Estimates for ideal, clean interfaces

At the estimated r2SCAN+rVV10 level, Pm-3m ScAl3(100) on Pm-3m Cu3Au(100) shows an ideal work of separation of 3.39 J m-2. At the estimated r2SCAN+rVV10 level, the hexagonal AuSn(101̄0)/cubic SrS(100) interface (remark: this method failed a lab check: work of separation) shows an ideal work of separation of 0.68 J m-2.